| formula | space group | case | method | remark | result |
|---|---|---|---|---|---|
| amorphous Fe69B21Si10 | - | - | ML-r²SCAN | a learned potential made the glass | volumetric mass density 6.96 g/cm^3 |
| Pd3RuNi4 | P4/mmm | - | ML-r²SCAN | - | bulk modulus B 205 GPa |
| Ge(110) covered by TiFe | - | - | ML-r²SCAN | - | interfacial energy 0.73 J/m2 |
| Hg3BeSe4 | I-42m | - | ML-r²SCAN, quasi-harmonic to first order | - | r²SCAN orientation-averaged coefficient of linear thermal expansion at room temperature 6.7 10⁻⁶/K |
| PdSe | P4_2/mbc, no. 135 | Li at an interstitial site (Li_i) | ML-r²SCAN with HSE06 band edges | further charges may be stable | (0/+) defect level above the top of the valence band 0.90 eV |
| C2/c LuNbO4(010) on Fd-3m Au(111) | - | - | ML-r²SCAN+rVV10 with HSE06 band edges | - | E_v(LuNbO4) - E_v(Au) -2.72 eV |
| monolayer BiOI on As(0001) | - | - | ML-r²SCAN+rVV10 | - | unrelaxed work of separation W_sep 0.23 J/m2 |
| Sc3Pa12BiTe6O18 | R-3c | - | ML-r²SCANh | - | electronic contribution to the dielectric constant 10.9 |
| Ge2Se3 | P-31m, no. 162 | - | ML-r²SCAN | - | ΔH_f -0.23 eV per atom |
| Ta35As6Se59 glass | - | - | ML-r²SCAN+rVV10 | a learned potential made the glass | ΔE_f -0.77 eV per atom |
| HgSn2Cd2Fr3F15 | P2_12_12_1, no. 19 | - | ML-r²SCAN | - | effective mass of a hole (m*_h) 6.1 m0 |
| Ir3MnHf4 | I4/mmm, no. 139 | single Mn ↔ Ir site swap, charge: 0 | ML-r²SCAN | - | formation energy of a close antisite pair -0.07 eV |
| GeTe homobilayer | - | - | ML-r²SCAN+rVV10 | this method failed a lab check | ideal work of separation 0.343 J/m2 |
| Cr2LaAs5Se | P-3m1, no. 164 | - | ML-r²SCAN+rVV10 | - | ω_p 2.53 eV |
| CoFeB2 | Pmn2_1, no. 31 | (120) surface plane | ML-r²SCAN | - | vacuum work function 5.02 eV |
| Sb3AsO6 | P2/m, no. 10 | native O interstitial (O_i) | ML-HSE | further charges may be stable | (0/+) defect level above the top of the valence band 0.70 eV |